Estimates for ideal, clean interfaces

* hexagonal ScB2(10-11) on hexagonal Ti(10-10): surrogate r2SCAN+rVV10 ideal work of separation (W_sep) 3.9 J/m²
* rhombohedral Ti5Al2C3(0001) on cubic Mo(100): surrogate r2SCAN+rVV10 ideal work of separation (W_sep) 4.2 J/m²
* tetragonal TiH2(101) on trigonal CaCd2Sb2(0001): surrogate r2SCAN+rVV10 (remark: this method failed a lab check: work of separation) ideal work of separation (W_sep) 0.9 J/m²
* rhombohedral Ti2O3(0001) on cubic HoTl(111): surrogate r2SCAN+rVV10 ideal work of separation (W_sep) 2.6 J/m²
* cubic NbRh3(110) on hexagonal WS2(0001): surrogate r2SCAN+rVV10 (remark: this method failed a lab check: work of separation) ideal work of separation (W_sep) 1.7 J/m²
* CuAu(101) on YTaO4(010) (M′-fergusonite structure): surrogate r2SCAN+rVV10 (remark: this method failed a lab check: a work of adhesion's change between two substrates) separation work 0.7 J/m²
* tetragonal Ti2N(110) on cubic Au(100): surrogate r2SCAN+rVV10 ideal work of separation (W_sep) 4.4 J/m²
* orthorhombic Ru5Si3(110) on tetragonal CuInS2(110): surrogate r2SCAN+rVV10 (remark: this method failed a lab check: work of separation) ideal work of separation (W_sep) 2.2 J/m²
* tetragonal MnPt(110) on hexagonal YSi2(11-20): surrogate r2SCAN+rVV10 ideal work of separation (W_sep) 3 J/m²
* cubic LaMg(100) on rhombohedral MoS2(0001): surrogate r2SCAN+rVV10 (remark: this method failed a lab check: work of separation) ideal work of separation (W_sep) 1.4 J/m²
* cubic Rh2P(100) on cubic TiC(100): surrogate r2SCAN+rVV10 ideal work of separation (W_sep) 3.6 J/m²
* P2/c InTaO4(010) on R-3m NaRhO2(0001): surrogate r2SCAN+rVV10 ideal work of separation (W_sep) 1.1 J/m²
* orthorhombic Cu2SnTe3(121) on cubic RbCaF3(110): surrogate r2SCAN+rVV10 (remark: this method failed a lab check: work of separation) ideal work of separation (W_sep) 0.4 J/m²
* hexagonal LiPd(10-10) on orthorhombic Zr3AlN(001): surrogate r2SCAN+rVV10 ideal work of separation (W_sep) 3.4 J/m²
* cubic HfIr3(100) on rhombohedral B6P(01-12): surrogate r2SCAN+rVV10 (remark: this method failed a lab check: work of separation) ideal work of separation (W_sep) 4.5 J/m²
* cubic HoS(100) on hexagonal La(0001): surrogate r2SCAN+rVV10 ideal work of separation (W_sep) 1.4 J/m²